Neural-network predictions for materials that may not exist:

Formula, Space group, System, Method, Remark, Result
Fm-3m AgCl(100) on P-4m2 AlInAs2(100) [zincblende (110)], -, -, ML-r²SCAN+rVV10 with HSE06 band edges, -, valence offset (film less substrate) -1.58 eV
CaAl2GeO6, Cc, at 300 K, ML-DFT-r2SCAN, -, isotopically pure lattice thermal conductivity 7.9 W/(m K)
orthorhombic La₂Nb₆Zn₃IrRu₃, Imm2, -, ML-DFT-r2SCAN, -, bulk modulus 140 GPa
amorphous Sb56Ta44 oxynitride with 16% N, -, -, ML-DFT-HSE06, a learned potential made the glass, predicted gap with tail states 3.29 eV
tetragonal SrVRuAs₂, I4̄m2, (114) surface, ML-DFT-r2SCAN, -, work function 3.56 eV
monolayer Bi2Te3 on NiAl(110), -, -, ML-r²SCAN+rVV10, -, unrelaxed work of separation 1.00 J/m²
orthorhombic NaBi(CO₃)₂, Pmc2₁, -, ML-DFT-r2SCAN, -, shear modulus 25.5 GPa
CdZnSe2, Cm, "Se on Zn's site, in the growth that favours it most", ML-r²SCAN+rVV10 with HSE06 band edges, further charges may be stable, formation energy with Fermi level in mid gap 1.60 eV